Properties predicted by machine learning for known or invented materials

We ran ML-DFT (r2SCAN) on the (010) surface of Mg2CdSe3 (Fdd2) (from the bulk band edges) and found that its ionization potential (IP) is 6.46 eV. We ran ML-r2SCAN+rVV10 on a (100)-oriented surface of CaBi2ZrS6 (P2_1/c) (from the bulk band edges) and found that its ionization potential (IP) is 5.83 eV. We ran ML-DFT (r2SCAN) on a (10-10)-oriented surface of Sm3MnGaS7 (P6_3) (from the bulk band edges) (remark: 4f levels left out) and found that its ionization potential (IP) is 5.16 eV. When a (010)-oriented surface of Ca3Be2Ag2Sb4 (P1) (from the bulk band edges) is calculated with ML-r2SCAN+rVV10, the ionization potential (IP) is 3.57 eV. We ran ML-DFT (r2SCAN) on the (111) surface of SrZn2Si2O7 (Cmcm) (from the bulk band edges) and found that its ionization potential (IP) is 6.42 eV. When a (001)-oriented surface of Li6LaAs3 (P2/c) (from the bulk band edges) is calculated with ML-hybrid DFT (HSE06), the ionization potential (IP) is 3.25 eV. When a (120)-oriented surface of KMgAsO4 (Amm2) (from the bulk band edges) is calculated with ML-hybrid DFT (HSE06), the ionization potential (IP) is 7.76 eV. We ran ML-DFT (r2SCAN) on a (10-10)-oriented surface of Ac3MgGeP17 (P6_3/m) (from the bulk band edges) and found that its ionization potential (IP) is 4.79 eV. When the (101) surface of SmPS4 (I41/acd) (from the bulk band edges) is calculated with ML-hybrid DFT (HSE06) (remark: 4f levels left out), the ionization potential (IP) is 6.65 eV. When a (105)-oriented surface of Sr2Zn3As2O2 (I4/mmm) (from the bulk band edges) is calculated with ML-hybrid DFT (HSE06), the ionization potential (IP) is 3.95 eV. When a (02-21)-oriented surface of Ba3SrGa3Al3O12Te (R3) (from the bulk band edges) is calculated with ML-DFT (r2SCAN), the ionization potential (IP) is 5.03 eV. We ran ML-DFT (r2SCAN) on the (010) surface of TeSeO4 (Pmmn) (from the bulk band edges) and found that its ionization potential (IP) is 7.67 eV. When a (111)-oriented surface of Sr4GdCuO6 (P-4n2) (from the bulk band edges) is calculated with ML-hybrid DFT (HSE06), the ionization potential (IP) is 4.10 eV. When a (10-1)-oriented surface of FeSeF7 (C2/c) (from the bulk band edges) is calculated with ML-r2SCAN+U, the ionization potential (IP) is 9.27 eV. When a (103)-oriented surface of B2SbP (I-42d) (from the bulk band edges) is calculated with ML-DFT (r2SCAN), the ionization potential (IP) is 4.95 eV. We ran ML-DFT (r2SCAN) on the (010) surface of CaNp3Sn3TeF24 (Fdd2) (from the bulk band edges) and found that its ionization potential (IP) is 7.06 eV. We ran ML-hybrid DFT (HSE06) on a (010)-oriented surface of Ag2ZnSiS4 (Pmn2_1) (from the bulk band edges) and found that its ionization potential (IP) is 6.02 eV. We ran ML-r2SCAN+rVV10 on a (001)-oriented surface of Tl2Se3 (C2/c) (from the bulk band edges) and found that its ionization potential (IP) is 4.64 eV. We ran ML-hybrid DFT (HSE06) on the (0001) surface of NaTaF6 (R-3) (from the bulk band edges) and found that its ionization potential (IP) is 11.59 eV. We ran ML-hybrid DFT (HSE06) on the (10-10) surface of Pb6GeO8 (P63mc) (from the bulk band edges) and found that its ionization potential (IP) is 5.76 eV. When a (100)-oriented surface of CuBS2 (P2_1) (from the bulk band edges) is calculated with ML-hybrid DFT (HSE06), the ionization potential (IP) is 6.07 eV. When a (01-14)-oriented surface of TeSe (P3_221) (from the bulk band edges) is calculated with ML-hybrid DFT (HSE06), the ionization potential (IP) is 5.21 eV. We ran ML-hybrid DFT (HSE06) on a (001)-oriented surface of Sr2Mg2ZnCoF12 (Pnna) (from the bulk band edges) and found that its ionization potential (IP) is 7.23 eV. We ran ML-hybrid DFT (HSE06) on a (10-17)-oriented surface of Lu2Mg3O6 (R3m) (from the bulk band edges) and found that its ionization potential (IP) is 5.86 eV. We ran ML-DFT (r2SCAN) on the (201) surface of Sr4Al6O13 (P4/m) (from the bulk band edges) and found that its ionization potential (IP) is 5.77 eV. When a (100)-oriented surface of LiBaN (P4_2/mmc) (from the bulk band edges) is calculated with ML-hybrid DFT (HSE06), the ionization potential (IP) is 2.19 eV. When a (100)-oriented surface of MgTiF6 (Fm-3m) (from the bulk band edges) is calculated with ML-hybrid DFT (HSE06), the ionization potential (IP) is 11.75 eV. We ran ML-hybrid DFT (HSE06) on the (010) surface of BaTb2O4 (Cmcm) (from the bulk band edges) (remark: 4f levels left out) and found that its ionization potential (IP) is 5.24 eV. We ran ML-hybrid DFT (HSE06) on a (010)-oriented surface of BaBi2Ta2O9 (Aea2) (from the bulk band edges) and found that its ionization potential (IP) is 7.26 eV. We ran ML-r2SCAN+rVV10 on the (010) surface of AgScSe2 (P212121) (from the bulk band edges) and found that its ionization potential (IP) is 5.80 eV. We ran ML-hybrid DFT (HSE06) on a (100)-oriented surface of MgRu2O6 (P4_2/mnm) (from the bulk band edges) and found that its ionization potential (IP) is 8.04 eV. When a (10-11)-oriented surface of LuAl(BO3)2 (R-3) (from the bulk band edges) is calculated with ML-r2SCAN+U, the ionization potential (IP) is 8.05 eV.